# Predictions of a model fitted to DFT for materials that may not exist (not first-principles results)

monoclinic In₂Nb₅ (space group C2/m) was studied in ML-r²SCAN, where its C_abs/V of a small sphere in water (700–1350 nm) equals 4.01 μm²/μm³.